Estimates, from a fitted model

Table. ML-estimated band gap [electron volts].
GaSb<sub>0.4</sub>P<sub>0.6</sub>: 1.51
Nd<sub>2</sub>Li<sub>7</sub>SrSb<sub>5</sub>: 0.69
Ba<sub>0.05</sub>Sr<sub>0.95</sub>TaNO<sub>2</sub>: 2.14
Ba5O15V4: 3.35
Ca<sub>4</sub>La<sub>0.24</sub>Gd<sub>5.76</sub>O<sub>13</sub>: 5.35
Pb<sub>0.7</sub>Sr<sub>0.3</sub>Se (No. 225): 1.07
Cs<sub>2</sub>Sb<sub>8</sub>Se<sub>3</sub>: 1.08
ScCl<sub>2</sub> (scandium dichloride): 1.79
Co<sub>4</sub>As<sub>2</sub>I<sub>3</sub>: 1.37
Cu<sub>2</sub>ZnSn<sub>0.67</sub>Si<sub>0.33</sub>Se<sub>4</sub>: 1.25
Be0.92Mg0.08Te: 2.89
P0.37N0.63: 3.74
MoSn<sub>2</sub>O<sub>4</sub>: 1.81
La3GaCuO7: 2.36
AlLiCs<sub>2</sub>Cl<sub>6</sub>: 7.49
Ge0.6Sn0.4O2 (P42/mnm): 4.04
Mn0.2Sn0.8P2O6: 4.10
Ga<sub>1.3</sub>Cu<sub>0.7</sub>O<sub>3</sub>: 2.34
Ga<sub>3</sub>Cr<sub>6</sub>K<sub>4</sub>PO<sub>27</sub>: 2.25
Sb<sub>1.99</sub>P<sub>0.01</sub>Te<sub>3</sub>: 0.27
Ag2WSe4: 1.64
CuGa<sub>2</sub>AgP<sub>4</sub>: 1.03
Zn<sub>0.8</sub>Cu<sub>0.2</sub>SiO<sub>3</sub>: 3.89
Pb<sub>2</sub>Hf<sub>2</sub>O<sub>13</sub>: 2.81